Estimates, from a fitted model

For each compound: ML-estimated effective mass of electrons [m_e]; ML-estimated formation enthalpy [eV/atom]; ML-estimated band gap energy [electron volts]
InAlZn2O5: 0.284 -2.30 3.59
ErTeCl: 0.69 -1.96 2.08
Co0.029Cd1.421In1.1Sn0.45O4 (Fd-3m, #227): 0.207 -1.68 2.72
Hf8O23: 1.52 -2.95 5.01
In19Sb4P15: 0.052 -0.29 0.91
TeBr3: 1.29 -0.41 2.16
Sr0.6Ba0.4Mg2P2: 0.450 -1.10 1.90
Cd1.15In0.51Ga1.19Sn0.15O4: 0.231 -1.89 3.24
CuIn0.8K0.2Se2 (I-42d): 0.110 -0.56 1.11
Zn0.92Cd0.08Se: 0.140 -0.85 2.55
Tc3Ru2Br6Cl12: 8.4 -0.76 1.24
Cd1.15In1.7Sn0.1425Hf0.0075O4: 0.219 -1.73 3.16